A fitted model's guesses for known or invented materials

ML-r²SCAN with HSE06 band edges run on Hf2Pd on AlGaAs2(110) (remark: this method failed a lab check) finished: electron barrier = 0.69 eV
ML-r²SCAN+rVV10 run on Si-Y-O-N glass (cation ratio Si:Y = 79:21, N/(N+O) = 0.64) (remark: a learned potential made the glass) finished: density = 3.46 g/cm³
ML-DFT (r2SCAN) run on amorphous SiO2/HfO2 with an oxide layer of 50% Po and 50% Y, at 3.6×10¹⁴ cations/cm² (remark: a learned potential made the glass; this method failed a lab check; the HfO2 is largely crystalline) finished: threshold shift = -0.736 V
ML-r²SCAN+rVV10 run on I-42m Ag2ZnSnS4(001) on P-4m2 AlGaAs2(100) [zincblende (110)] (remark: this method failed a lab check) finished: work of separation = 0.47 J/m²
ML-r²SCAN+rVV10 run on LaGaSb₄S₆O₂₇ [Pnma] finished: formation energy = -1.69 eV/atom
ML-PBEsol+U run on Cu₂SiO₄ [I4₁/amd] finished: static dielectric constant = 8.7
ML-r²SCAN+rVV10 run on Li2HoScTe4 [P2/m], (31-1) surface (remark: 4f levels left out) finished: ionization potential = 5.10 eV
ML-r²SCAN+U run on Ba₃NiRuSbO₉ [P3̄m1] finished: electron effective mass = 9.3 m_e
ML-r²SCAN+rVV10 run on In–Sb–Te glass (22 at.% In, 21 at.% Sb and 57 at.% Te) (remark: a learned potential made the glass) finished: formation energy = -0.16 eV/atom
ML-DFT (r2SCAN) run on TiRu/c-BN (110) metal-semiconductor junction finished: interface energy = 3.43 J/m²
ML-DFT (r2SCAN) run on Pd [Fm-3m], dilute Ga solute finished: heat of solution from its element = -2.02 eV
ML-r²SCAN+rVV10 run on Al-In-Ge-O-N glass (cation ratio Al:In:Ge = 68:22:10, N/(N+O) = 0.16) (remark: a learned potential made the glass) finished: Young's modulus = 143 GPa
ML-DFT (r2SCAN) run on AgNiCo₄S₈ [F4̄3m] finished: shear modulus = 39.0 GPa
ML-r²SCAN+rVV10 with HSE06 band edges run on cubic NaF (100) on a monoclinic ZrS₃ (001) substrate finished: valence offset (film less substrate) = -1.85 eV
ML-DFT (r2SCAN) run on IrRu64 [R-3m] finished: shear modulus = 210 GPa
ML-r²SCAN+rVV10 with HSE06 band edges run on Os (0001) on a rock salt-type LiCl (001) substrate finished: electron barrier = 4.29 eV